Estimates from a network trained on simulations for real and hypothetical materials.

ML-hybrid DFT (HSE06) predicts that KInMo2O8 (Pnma, #62) has a predicted band gap of 5.33 eV. ML-DFT (r2SCAN) gives Ta on top of GaSb (100) an interface energy of 0.74 J/m².